Surrogate-model predictions for real and hypothetical materials:

With ML-r2SCAN+rVV10, we obtain for Pt(001) on N-ended TaN(0001) (tungsten carbide structure) (remark: this method failed a lab check) a work of separation (WoS) of 3.10 J m⁻².
Calculations on Ni(111) on Ti-ended TiB2(0001) (aluminium diboride structure) with ML-r2SCAN+rVV10 (remark: this method failed a lab check) yield a work of separation (WoS) of 5.57 J m⁻².
With ML-r2SCAN+rVV10, we obtain for Ba (110) in contact with BaO (110) (remark: this method failed a lab check) a work of separation (WoS) of 1.04 J m⁻².
Calculations on K (110) in contact with WSi2 (110) with ML-r2SCAN+rVV10 (remark: this method failed a lab check) yield a work of separation (WoS) of 0.97 J m⁻².
With ML-r2SCAN+rVV10, we obtain for Ga(010) on CaMoO4(112) (scheelite structure) (remark: this method failed a lab check) a work of separation (WoS) of 0.62 J m⁻².
Calculations on In (101) in contact with Mo2N (001) with ML-r2SCAN+rVV10 (remark: this method failed a lab check) yield a work of separation (WoS) of 2.07 J m⁻².
With ML-r2SCAN+rVV10, we obtain for Cu(001) on LiCl(001) (rock salt structure) (remark: this method failed a lab check) a work of separation (WoS) of 0.41 J m⁻².
With ML-r2SCAN+rVV10, we obtain for Pb (001) in contact with CaF2 (110) (remark: this method failed a lab check) a work of separation (WoS) of 0.30 J m⁻².
With ML-r2SCAN+rVV10, we obtain for RuAl (110) in contact with TiN (001) (remark: this method failed a lab check) a work of separation (WoS) of 2.61 J m⁻².
Calculations on Mo(110) on HfSi(210) (FeB structure) with ML-r2SCAN+rVV10 (remark: this method failed a lab check) yield a work of separation (WoS) of 4.09 J m⁻².
Calculations on Cr (110) in contact with BeO (10−10) with ML-r2SCAN+rVV10 (remark: this method failed a lab check) yield a work of separation (WoS) of 1.05 J m⁻².
Calculations on Pt (001) in contact with rutile-structured SiO2 (100) with ML-r2SCAN+rVV10 (remark: this method failed a lab check) yield a work of separation (WoS) of 0.41 J m⁻².
With ML-r2SCAN+rVV10, we obtain for Cu3Au(111) on TeO2(100) (paratellurite structure) (remark: this method failed a lab check) a work of separation (WoS) of 0.54 J m⁻².
Calculations on TiAl (101) in contact with Sc2O3 (110) with ML-r2SCAN+rVV10 (remark: this method failed a lab check) yield a work of separation (WoS) of 1.49 J m⁻².
Calculations on Pb (111) in contact with HfSiO4 (101) with ML-r2SCAN+rVV10 (remark: this method failed a lab check) yield a work of separation (WoS) of 0.67 J m⁻².
With ML-r2SCAN+rVV10, we obtain for Fe (110) in contact with N-terminated Ta2N (−12−11) (remark: this method failed a lab check) a work of separation (WoS) of 3.83 J m⁻².